Neural-network predictions for materials that may not exist (not first-principles results).

When Pm-3m LaAlO3 (110) contacted by P4/nmm TaMoN (001) is calculated with ML-r2SCAN+rVV10 with HSE06 band edges (remark: this method failed a lab check), the Schottky barrier to the valence band is 4.28 eV.
When Fd-3m PrMg2(100) on P42/mnm MgH2(100) is calculated with ML-r2SCAN+rVV10 with HSE06 band edges (remark: this method failed a lab check; 4f levels left out), the Schottky barrier to the valence band is 3.71 eV.
When P6_3/mmc MoS2 (0001) contacted by Cmcm TiSi2 (010) is calculated with ML-r2SCAN+rVV10 with HSE06 band edges (remark: this method failed a lab check), the Schottky barrier to the valence band is 0.99 eV.
When Fm-3m HfC(100) on Fm-3m CaS(100) is calculated with ML-r2SCAN+rVV10 with HSE06 band edges (remark: this method failed a lab check), the Schottky barrier to the valence band is 1.83 eV.
We ran ML-r2SCAN+rVV10 with HSE06 band edges on Pnma SrTa2O6 (101) contacted by Fd-3m ZrW2 (100) (remark: this method failed a lab check) and found that its Schottky barrier to the valence band is 4.40 eV.
When Cmce Ba5Sb4 (100) contacted by P6_3/mmc MnSb (10-10) is calculated with ML-r2SCAN+rVV10 with HSE06 band edges (remark: this method failed a lab check), the Schottky barrier to the valence band is 0.41 eV.
We ran ML-r2SCAN+rVV10 with HSE06 band edges on P4_2/mnm FeF2 (101) contacted by Fd-3m LaRu2 (110) (remark: this method failed a lab check) and found that its Schottky barrier to the valence band is 1.93 eV.
When P2/c GdTaO4 (010) contacted by Fm-3m Ag (100) is calculated with ML-r2SCAN+rVV10 with HSE06 band edges (remark: this method failed a lab check; 4f levels left out), the Schottky barrier to the valence band is 4.69 eV.
When Fd-3m La2Sn2O7 (100) contacted by P6_3/mmc Ti2AlN (0001) is calculated with ML-r2SCAN+rVV10 with HSE06 band edges (remark: this method failed a lab check), the Schottky barrier to the valence band is 4.12 eV.
When P4/nmm CaHCl (001) contacted by Fm-3m Al (110) is calculated with ML-r2SCAN+rVV10 with HSE06 band edges (remark: this method failed a lab check), the Schottky barrier to the valence band is 3.55 eV.
When F-43m ZnTe (100) contacted by Fm-3m Ag (110), coincidence cell 2 is calculated with ML-r2SCAN+rVV10 with HSE06 band edges (remark: this method failed a lab check), the Schottky barrier to the valence band is 0.67 eV.
We ran ML-r2SCAN+rVV10 with HSE06 band edges on R-3m Bi2Se3 (0001) contacted by Fm-3m Au (111) (remark: this method failed a lab check) and found that its Schottky barrier to the valence band is 1.06 eV.
When P6/mmm YCu5(10-10) on F-43m InAs(110) is calculated with ML-r2SCAN+rVV10 with HSE06 band edges (remark: this method failed a lab check), the Schottky barrier to the valence band is 0.60 eV.
We ran ML-r2SCAN+rVV10 with HSE06 band edges on Pmc2_1 AlGaN2 (010) [wurtzite (10-10)] contacted by P4_2/mnm IrO2 (100) (remark: this method failed a lab check) and found that its Schottky barrier to the valence band is 1.79 eV.
When R-3m MgAl2Se4 (0001) contacted by I4/mcm TiSb2 (101) is calculated with ML-r2SCAN+rVV10 with HSE06 band edges (remark: this method failed a lab check), the Schottky barrier to the valence band is 1.47 eV.
We ran ML-r2SCAN+rVV10 with HSE06 band edges on P-6m2 WN(0001) on Pnma BaH2(001), fit 4 (remark: this method failed a lab check) and found that its Schottky barrier to the valence band is 3.04 eV.
We ran ML-r2SCAN+rVV10 with HSE06 band edges on P-6m2 MoC(11-20) on Pnma TaVO5(100) (remark: this method failed a lab check) and found that its Schottky barrier to the valence band is 3.31 eV.
When P6_3mc InN (10-10) contacted by Imma BaAg2 (011) is calculated with ML-r2SCAN+rVV10 with HSE06 band edges (remark: this method failed a lab check), the Schottky barrier to the valence band is 1.43 eV.
We ran ML-r2SCAN+rVV10 with HSE06 band edges on I4/mcm Zr2Ni(110) on C2/m Ga2O3(100) (remark: this method failed a lab check) and found that its Schottky barrier to the valence band is 4.08 eV.
When P2_12_12_1 KAs (001) contacted by P6_3/mmc C (0001) is calculated with ML-r2SCAN+rVV10 with HSE06 band edges (remark: this method failed a lab check), the Schottky barrier to the valence band is 0.02 eV.
We ran ML-r2SCAN+rVV10 with HSE06 band edges on C2/m Zn2V2O7 (021) contacted by Pm-3m LuMg (100) (remark: this method failed a lab check) and found that its Schottky barrier to the valence band is 3.11 eV.
When P6_3/mmc CuAlO2 (10-10) contacted by Pm-3m ScAl3 (110) is calculated with ML-r2SCAN+rVV10 with HSE06 band edges (remark: this method failed a lab check), the Schottky barrier to the valence band is 2.25 eV.
We ran ML-r2SCAN+rVV10 with HSE06 band edges on R-3m MgCN2 (11-20) contacted by R32 Ni3Se2 (10-11) (remark: this method failed a lab check) and found that its Schottky barrier to the valence band is 2.06 eV.
We ran ML-r2SCAN+rVV10 with HSE06 band edges on P-6m2 WC(10-10) on P42/mnm MgSb2O6(001) (remark: this method failed a lab check) and found that its Schottky barrier to the valence band is 2.63 eV.
When P6_3/mmc MoSe2 (0001) contacted by P-31m Ta2N (10-10) is calculated with ML-r2SCAN+rVV10 with HSE06 band edges (remark: this method failed a lab check), the Schottky barrier to the valence band is 0.88 eV.
We ran ML-r2SCAN+rVV10 with HSE06 band edges on C2/c YNbO4 (010) contacted by P4_2/mnm TaO2 (100) (remark: this method failed a lab check) and found that its Schottky barrier to the valence band is 4.55 eV.
When Fd-3m Ge (111) contacted by P6_3/mmc Ta2GaC (0001), coincidence cell 2 is calculated with ML-r2SCAN+rVV10 with HSE06 band edges (remark: this method failed a lab check), the Schottky barrier to the valence band is 0.16 eV.
When R-3 CaSiO3 (0001) contacted by I4_1/amd Sn (101) is calculated with ML-r2SCAN+rVV10 with HSE06 band edges (remark: this method failed a lab check), the Schottky barrier to the valence band is 2.97 eV.
When R-3c Ga2O3 (10-11) contacted by Pm-3m Pd3Sn (100) is calculated with ML-r2SCAN+rVV10 with HSE06 band edges (remark: this method failed a lab check), the Schottky barrier to the valence band is 3.31 eV.
When F-43m CdSe (110) contacted by Pmmn Cu3Al (001), coincidence cell 3 is calculated with ML-r2SCAN+rVV10 with HSE06 band edges (remark: this method failed a lab check), the Schottky barrier to the valence band is 1.52 eV.
We ran ML-r2SCAN+rVV10 with HSE06 band edges on F-43m BN (110) contacted by R-3m PtCoO2 (0001) (remark: this method failed a lab check) and found that its Schottky barrier to the valence band is 2.31 eV.
When P-3m1 MgBr2 (0001) contacted by Pm-3m TmAu (110), coincidence cell 2 is calculated with ML-r2SCAN+rVV10 with HSE06 band edges (remark: this method failed a lab check; 4f levels left out), the Schottky barrier to the valence band is 4.98 eV.